amorphous Si70C16Hf14 oxide | ML-r²SCAN (remark: a learned potential made the glass) | zero-frequency dielectric constant 4.86
orthorhombic H3PSe4 in #31 | ML-r²SCAN | lattice contribution to the thermal conductivity at 300 K (directional average, single isotope per element, r2SCAN + BTE) 1.04 W/m·K
AgSnAsTe3 in P21/m | ML-r2SCAN+rVV10 | heat of formation -0.06 eV atom⁻¹
a-Te-Ge-Sb-As (31 at.% Ge, 20 at.% Sb and 14 at.% As, balance Te) | ML-r2SCAN+rVV10 (remark: a learned potential made the glass) | ΔE_form 0.08 eV atom⁻¹
a-S-Se-As (26 at.% Se and 7 at.% As, balance S) | ML-r2SCAN+D3 (remark: a learned potential made the glass) | energy of formation per atom 0.05 eV atom⁻¹
orthorhombic Ca3Cu4O7 in #65 | ML-r2SCAN+U (remark: without LO-TO splitting) | highest Γ-point phonon frequency 646 1/cm
Er6GaPd2 in P-62m, (11-20) surface | ML-r²SCAN | surface energy 1.14 J m-2
amorphous silicon tungsten oxide (Si0.53W0.47O2.47) | ML-r2SCAN with HSE06's shift (remark: a learned potential made the glass; this method failed a lab check) | predicted Tauc gap energy ET 4.32 eV